Values estimated by a neural network for materials that may not exist:

## ML α-In₂Se₃ (octahedral In down) on a TaN(100) electrode
ML-r2SCAN+rVV10 with HSE06 band edges results
remark: this method failed a lab check
electron barrier: -0.29 eV

## ML InSe on a Fe(110) electrode
ML-r2SCAN+rVV10 with HSE06 band edges results
remark: this method failed a lab check
electron barrier: 0.65 eV

## ML ZrS₃ on an Au(111) electrode
ML-r2SCAN+rVV10 with HSE06 band edges results
remark: this method failed a lab check
electron barrier: 0.16 eV

## ML WS₂ on a Ti₂CCl₂ electrode
ML-r2SCAN+rVV10 with HSE06 band edges results
remark: this method failed a lab check
electron barrier: 0.94 eV

## ML antimonene on a Sn(101) electrode
ML-r2SCAN+rVV10 with HSE06 band edges results
remark: this method failed a lab check
electron barrier: 0.74 eV

## monolayer Bi2Se3 on AuIn2(111)
ML-r2SCAN+rVV10 with HSE06 band edges results
remark: this method failed a lab check
electron barrier: -0.85 eV

## monolayer SnO on Cr(100)
ML-r2SCAN+rVV10 with HSE06 band edges results
remark: this method failed a lab check
electron barrier: 1.98 eV

## monolayer GaSe on NiAl(110)
ML-r2SCAN+rVV10 with HSE06 band edges results
remark: this method failed a lab check
electron barrier: 1.03 eV

## ML WSe₂ on an Ag(110) electrode
ML-r2SCAN+rVV10 with HSE06 band edges results
remark: this method failed a lab check
electron barrier: 0.49 eV

## ML WSe₂ on an Au(100) electrode
ML-r2SCAN+rVV10 with HSE06 band edges results
remark: this method failed a lab check
electron barrier: 0.93 eV

## ML WSi₂N₄ on a Cr(110) electrode
ML-r2SCAN+rVV10 with HSE06 band edges results
remark: this method failed a lab check
electron barrier: 0.43 eV

## ML PdS₂ on a PtTe electrode
ML-r2SCAN+rVV10 with HSE06 band edges results
remark: this method failed a lab check
electron barrier: 0.83 eV

## ML BiOI on an Os(0001) electrode
ML-r2SCAN+rVV10 with HSE06 band edges results
remark: this method failed a lab check
electron barrier: -0.50 eV

## monolayer ZrS3 on Bi(01-12)
ML-r2SCAN+rVV10 with HSE06 band edges results
remark: this method failed a lab check
electron barrier: 0.11 eV

## monolayer WSi2N4 on TaN(110)
ML-r2SCAN+rVV10 with HSE06 band edges results
remark: this method failed a lab check
electron barrier: 0.46 eV

## monolayer Bi2Se3 on Os(0001)
ML-r2SCAN+rVV10 with HSE06 band edges results
remark: this method failed a lab check
electron barrier: -0.65 eV